Within ML-r2SCAN with HSE06 band edges, the InAlAs2(110)/WB2 interface (remark: this method failed a lab check) is found to have a Φ_Bn of 0.3 eV.
the AlN(10-10)/Ca3Au interface was studied in ML-r2SCAN with HSE06 band edges (remark: this method failed a lab check), where its Φ_Bn equals 2.6 eV.
Within ML-r2SCAN with HSE06 band edges, the GaN(000-1)/Y2In interface (remark: this method failed a lab check) is found to have a Φ_Bn of 0.6 eV.
Within ML-r2SCAN with HSE06 band edges, the ZnS(001)/V2Ga5 interface (remark: this method failed a lab check) is found to have a Φ_Bn of 1.2 eV.